Estimates from a network trained on simulations for known or invented materials (not simulated directly)

[ML-r2SCAN+rVV10 with HSE06 band edges] TiSe2/1L-arsenene (remark: this method failed a lab check): electron barrier = 1.67 eV
[ML-r2SCAN+rVV10 with HSE06 band edges] Ir (111)/1L-PdSe2 (remark: this method failed a lab check): electron barrier = 1.06 eV
[ML-r2SCAN+rVV10 with HSE06 band edges] Ca2N/1L-α-In2Se3 (octahedral In down) (remark: this method failed a lab check): electron barrier = -0.22 eV
[ML-r2SCAN+rVV10 with HSE06 band edges] HfSiS/1L-PbI2 (remark: this method failed a lab check): electron barrier = 0.48 eV
[ML-r2SCAN+rVV10 with HSE06 band edges] In (001)/1L-PbI2 (remark: this method failed a lab check): electron barrier = -0.20 eV
[ML-r2SCAN+rVV10 with HSE06 band edges] Ti2CCl2/1L-GaTe (remark: this method failed a lab check): electron barrier = 1.13 eV
[ML-r2SCAN+rVV10 with HSE06 band edges] monolayer GeS on NiSi2(110) (remark: this method failed a lab check): electron barrier = 1.22 eV
[ML-r2SCAN+rVV10 with HSE06 band edges] MoSi2 (110)/1L-WSi2N4 (remark: this method failed a lab check): electron barrier = 0.83 eV
[ML-r2SCAN+rVV10 with HSE06 band edges] Cd (0001)/1L-α-In2Se3 (tetrahedral In down) (remark: this method failed a lab check): electron barrier = 0.08 eV
[ML-r2SCAN+rVV10 with HSE06 band edges] Zn (0001)/1L-PtSe2 (remark: this method failed a lab check): electron barrier = 0.61 eV
[ML-r2SCAN+rVV10 with HSE06 band edges] IrO2 (110)/1L-MoSe2 (remark: this method failed a lab check): electron barrier = 1.53 eV
[ML-r2SCAN+rVV10 with HSE06 band edges] Ir (111)/1L-GaS (remark: this method failed a lab check): electron barrier = 0.92 eV
[ML-r2SCAN+rVV10 with HSE06 band edges] PdTe2/1L-WSi2N4 (remark: this method failed a lab check): electron barrier = 1.73 eV
[ML-r2SCAN+rVV10 with HSE06 band edges] Pt (100)/1L-GaS (remark: this method failed a lab check): electron barrier = 1.11 eV
[ML-r2SCAN+rVV10 with HSE06 band edges] 1T-TaS2/1L-SnS2 (remark: this method failed a lab check): electron barrier = 0.36 eV
[ML-r2SCAN+rVV10 with HSE06 band edges] Fe (110)/1L-α-In2Se3 (tetrahedral In down) (remark: this method failed a lab check): electron barrier = 0.36 eV
[ML-r2SCAN+rVV10 with HSE06 band edges] monolayer GeSe on Hf(0001) (remark: this method failed a lab check): electron barrier = 1.15 eV
[ML-r2SCAN+rVV10 with HSE06 band edges] IrO2 (110)/1L-WSi2N4 (remark: this method failed a lab check): electron barrier = 2.16 eV
[ML-r2SCAN+rVV10 with HSE06 band edges] Nb2CS2/1L-PdS2 (remark: this method failed a lab check): electron barrier = 1.51 eV
[ML-r2SCAN+rVV10 with HSE06 band edges] monolayer PdSe2 on Ta(110) (remark: this method failed a lab check): electron barrier = 1.17 eV
[ML-r2SCAN+rVV10 with HSE06 band edges] monolayer PtSe2 on Pd(111) (remark: this method failed a lab check): electron barrier = 1.15 eV
[ML-r2SCAN+rVV10 with HSE06 band edges] NbN (100)/1L-MoSi2N4 (remark: this method failed a lab check): electron barrier = -0.15 eV
[ML-r2SCAN+rVV10 with HSE06 band edges] CoSi2 (111)/1L-HfSe2 (remark: this method failed a lab check): electron barrier = 0.29 eV
[ML-r2SCAN+rVV10 with HSE06 band edges] PtTe/1L-GaSe (remark: this method failed a lab check): electron barrier = 1.36 eV